Calculated results with some random noise added

When the magnesium–phosphorus complex (Mg_Si–P_Si) in 4H-SiC is calculated with approximate HSE06 hybrid DFT, the (0/+) defect level above the top of the valence band is 0.6 eV. When the indium–magnesium complex (In_Ga–Mg_Ga) in beta-Ga2O3 [No. 12] is calculated with approximate HSE06 hybrid DFT, the (-/0) defect level above the top of the valence band is 0.36 eV. When O on Se's site next to P on Se's site in 2H-WSe2 [P63/mmc] is calculated with approximate HSE06 hybrid DFT (remark: at or just beyond a band edge in HSE06), the (0/+) defect level above the top of the valence band is 0.05 eV. When the hafnium–sulfur complex (Hf_Al–S_N) in 2H-AlN is calculated with approximate HSE06 hybrid DFT, the (0/+) defect level above the top of the valence band is 4.61 eV. When the niobium–vacancy complex (Nb_Mo–V_Mo) in 2H-MoS2 [No. 194] is calculated with approximate HSE06 hybrid DFT, the (-/0) defect level above the top of the valence band is 0.47 eV. We ran approximate HSE06 hybrid DFT on the tin–zinc complex (Sn_In–Zn_In) in cubic In2O3 and found that its (0/+) defect level above the top of the valence band is -0.15 eV. We ran approximate HSE06 hybrid DFT on interstitial O next to interstitial O in monoclinic ZrO2 [P21/c] and found that its (+/2+) defect level above the top of the valence band is 1.41 eV. We ran approximate HSE06 hybrid DFT on the lanthanum–yttrium complex (La_Hf–Y_Hf) in hafnon (HfSiO4) (remark: a lower state of La_Hf–Y_Hf(+1) may be missing) and found that its (0/+) defect level above the top of the valence band is 0.25 eV. We ran approximate HSE06 hybrid DFT on the nitrogen–silicon complex (N_O–Si_Al) in rhombohedral LaAlO3 [No. 167] and found that its (0/+) defect level above the top of the valence band is 2.11 eV. When the calcium–germanium complex (Ca_Ga–Ge_Ga) in wurtzite GaN is calculated with approximate HSE06 hybrid DFT, the (0/+) defect level above the top of the valence band is -0.05 eV. We ran approximate HSE06 hybrid DFT on the vacancy–oxygen complex (V_Ge–O_i) in diamond-cubic Ge and found that its (2-/-) defect level above the top of the valence band is 0.59 eV. We ran approximate HSE06 hybrid DFT on the arsenic–sulfur complex (As_C–S_C) in C [No. 227] (remark: As_C–S_C(+1) has rearranged away from the named sites; the host may rearrange around As_C–S_C(+1)) and found that its (+/2+) defect level above the top of the valence band is 1.36 eV. We ran approximate HSE06 hybrid DFT on the nitrogen–sodium complex (N_O–Na_Mg) in rock-salt MgO and found that its (0/3+) defect level above the top of the valence band is 0.63 eV. When the hafnium–hydrogen complex (Hf_Y–H_i) in cubic Y2O3 is calculated with approximate HSE06 hybrid DFT, the (0/2+) defect level above the top of the valence band is 4.11 eV.